C₇H₅BrN₂ [P2₁/c]
functional: ML-r²SCAN+SOC
conduction spin splitting: 0.0 meV

Mg₂₄Ta₈O₄₃ [P1]
functional: ML-r²SCAN shifted to the HSE06 gap
refractive index at long wavelengths: 1.92

Ta₇Sn₂CN₅ [I4̄2m]
functional: ML-r2SCAN
formation energy with spin-orbit coupling: -0.88 eV/atom

MoFe₅C₆ [C2/m]
functional: ML-r2SCAN
states at Fermi level with spin-orbit coupling: 0.366 per eV per atom

S₃O₄ [P2₁/c]
functional: ML-r²SCAN+rVV10 and r²SCAN
mean longitudinal polar phonon: 55.2 meV

Ca2Mg2In2PtO9 [C2/m]
functional: ML-r2SCAN
highest polar longitudinal frequency: 667 cm-1

La₆Co₂Ru [C2/m]
functional: ML-r2SCAN
magnetisation: 0.020 T

YSbO₄ [P2/c]
functional: ML-r2SCAN
universal anisotropy index: 0.88

NaBaAlH₆ [Pnma]
functional: ML-r2SCAN
elastic constant (C11): 63 GPa

NbVO₅ [P321], at 300 K
functional: ML-r2SCAN
tunnelling percent of conductivity: 31.3

Zr(PO₄)F [C2/c], at 300 K
functional: ML-r2SCAN
tunnelling percent of conductivity: 7.5

Bi₂Te₂S(0001) (R3̄m) on an Y₂O₃(110) (Ia3̄) substrate
functional: ML-r²SCAN+rVV10
interface dipole: 0.35 eV